Compound  Space group  Functional  Remark  Result
a-SiO2/a-HfO2 heterostructure with a ternary oxide interlayer of 75 cation% In and 25 cation% Ba  -  ML-r2SCAN  a learned potential made the glass; this method failed a lab check; the HfO2 is largely crystalline  change in threshold voltage -0.603 V
orthorhombic LaCu4P3 (100)  Pnma  an ML model of the study of adsorption in HSE06 (starting from r2SCAN's structures)  -  O adsorption energy (HSE06) -0.22 eV